Estimates, from a fitted model

For each compound: ML-estimated polycrystalline bulk modulus [GPa]; ML-estimated melting point [K]
CaSi4Ni5 is 150 1632
LiSe2Au is 34 871
K2W3O10 is 69 1260
Cu2NiPt0.1Al0.9 is 150 1352
Gd3SnSi is 63 1880
CeC is 90 2133
B7Dy3Rh12 is 230 2048
Ba2CaCu2(BiO4)2 is 65 1438